Surrogate-model predictions

Compound & Functional & Remark & Work of separation (WoS) [J/m^2] \\
\hline
Sb$_2$Te(0001) (P$\bar{3}$m1) covered by NiGe(001) (Pnma) & ML-predicted r²SCAN+rVV10 & - & 0.9 \\
ZnGeAs$_2$(101) (I$\bar{4}$2d) covered by Zr$_2$Se(010) (Pnnm) & ML-predicted r²SCAN+rVV10 & this method failed a lab check: work of separation & 1.9 \\
ZnIn$_2$Se$_4$(100) (I$\bar{4}$) covered by Co$_2$AlSi$_2$(01$\bar{1}$1) (P$\bar{3}$m1) & ML-predicted r²SCAN+rVV10 & this method failed a lab check: work of separation & 0.9 \\
SiC(111)B (F$\bar{4}$3m) covered by Zn$_2$SnO$_4$(101) (Imma) [spinel (111)] & ML-predicted r²SCAN+rVV10 & - & 2.8 \\